Surrogate-model predictions

Within ML-estimated r²SCAN+rVV10, a film of hexagonal Cr2AlC(0001) on tetragonal InGaAs2(100) [zincblende (110)] (remark: this method failed a lab check: work of separation) is found to have a separation work of 2.93 J m⁻². a film of tetragonal WB(001) on tetragonal Pt2Si(101) was studied in ML-estimated r²SCAN+rVV10, where its separation work equals 2.79 J m⁻². Within ML-estimated r²SCAN+rVV10, Pm-3m ScAl3(100) on Pnnm RuAs2(101) (remark: this method failed a lab check: work of separation) is found to have a separation work of 2.64 J m⁻². Within ML-estimated r²SCAN+rVV10, a film of orthorhombic K2PtS2(001) on tetragonal RuIn3(001) is found to have a separation work of 0.78 J m⁻². Within ML-estimated r²SCAN+rVV10, Li(110) on an Y2SiO5(001) substrate (remark: this method failed a lab check: a work of adhesion's change between two substrates) is found to have an ideal work of separation (W_sep) of 1.33 J m⁻². Within ML-estimated r²SCAN+rVV10, Cmcm Pd3S(001) on Pnma CaTiO3(001) (remark: this method failed a lab check: work of separation) is found to have a separation work of 1.09 J m⁻². Within ML-estimated r²SCAN+rVV10, a film of tetragonal CoPt(100) on cubic RuSe2(100) (remark: this method failed a lab check: work of separation) is found to have a separation work of 2.21 J m⁻². a film of cubic CoAl(110) on cubic PbF2(110) was studied in ML-estimated r²SCAN+rVV10 (remark: this method failed a lab check: work of separation), where its separation work equals 1.24 J m⁻². Within ML-estimated r²SCAN+rVV10, Pnma Ni3B(010) on Pm-3m Ni3Si(111) is found to have a separation work of 4.88 J m⁻². Within ML-estimated r²SCAN+rVV10, CuPd(110) on SnO2(110) (rutile structure) (remark: this method failed a lab check: a work of adhesion's change between two substrates) is found to have an ideal work of separation (W_sep) of 1.64 J m⁻². a film of Mn5Si3-type Y5Si3(10-10) on CrB-type TaB(001) was studied in ML-estimated r²SCAN+rVV10, where its separation work equals 3.67 J m⁻². a film of monoclinic HgCdO2(010) on orthorhombic RbO(011) was studied in ML-estimated r²SCAN+rVV10, where its separation work equals 0.45 J m⁻². Within ML-estimated r²SCAN+rVV10, a film of hexagonal Pd2Ge(10-10) on orthorhombic ZrPtGe(001) is found to have a separation work of 3.06 J m⁻². Within ML-estimated r²SCAN+rVV10, a film of tetragonal Zr5Te4(110) on orthorhombic perovskite GdGaO3(001) (remark: this method failed a lab check: work of separation) is found to have a separation work of 1.24 J m⁻². Within ML-estimated r²SCAN+rVV10, a film of hexagonal ZnS(10-10) on trigonal SrZn2As2(0001) is found to have a separation work of 0.56 J m⁻². La(111) on a Ti2N(111) substrate was studied in ML-estimated r²SCAN+rVV10 (remark: this method has passed no lab check, and failed one on pairs that react), where its ideal work of separation (W_sep) equals 2.24 J m⁻². a film of anti-K2NiF4-type Ca4P2O(001) on rhombohedral Bi2Te2Se(0001) was studied in ML-estimated r²SCAN+rVV10, where its separation work equals 0.46 J m⁻². Within ML-estimated r²SCAN+rVV10, Fm-3m TiC(100) on Cmce FeSi2(110) (remark: this method failed a lab check: work of separation) is found to have a separation work of 2.9 J m⁻². a film of Cu3Au-type NbIr3(110) on tetragonal AgInSe2(101) was studied in ML-estimated r²SCAN+rVV10 (remark: this method failed a lab check: work of separation), where its separation work equals 2.53 J m⁻². Within ML-estimated r²SCAN+rVV10, a film of hexagonal NiAs(10-11) on orthorhombic FeB(001) is found to have a separation work of 2.78 J m⁻². Within ML-estimated r²SCAN+rVV10, a film of face-centered cubic Pb(100) on cubic ZnSe(110) (remark: this method failed a lab check: work of separation) is found to have a separation work of 0.38 J m⁻². Within ML-estimated r²SCAN+rVV10, Pt3Sn(111) on Ta-ended TaN(0001) (tungsten carbide structure) (remark: this method has passed no lab check, and failed one on pairs that react) is found to have an ideal work of separation (W_sep) of 5.47 J m⁻². Within ML-estimated r²SCAN+rVV10, a film of NaCl-type KI(110) on tetragonal InGaAs2(100) [zincblende (110)] is found to have a separation work of 0.31 J m⁻². a film of bct In(110) on cubic RhSi(111) was studied in ML-estimated r²SCAN+rVV10, where its separation work equals 2.58 J m⁻².